Approximate values from a learned model for materials that may not exist (not calculations)

The (11-1) surface of La2Rh2Ge (C2/c) was studied in ML-r²SCAN, where its WF equals 2.83 eV. Within ML-r²SCAN, the (100) surface of YRhPdGe2 (I-4m2) is found to have a WF of 4.25 eV.